Estimated by a model fitted to DFT

ML-HSE06 gives Ba on B's site next to Be on B's site in cubic BN a complex binding energy, Ba_B(-1) + Be_B(-1) → Ba_B–Be_B(-2) of -0.84 eV. ML-predicted HSE06 predicts that the first-neighbour pair formed by a single B atom replacing Hf and Sc substituting for Hf in polar orthorhombic HfO2 has a binding energy (positive if they attract) (B_Hf(+1) + Sc_Hf(-1) → B_Hf–Sc_Hf(0)) of 0.96 eV. ML-HSE06 gives a nearest-neighbor pair of interstitial lithium and a zinc atom occupying an indium site in zinc-blende InP (space group F-43m) a binding energy with the Fermi level at mid-gap of 0.45 eV. ML-HSE06 gives the Ca_La-Ti_La complex in hexagonal La2O3 (remark: shallow levels aren't counted) a transition level above valence band (+1/0) of 0.67 eV.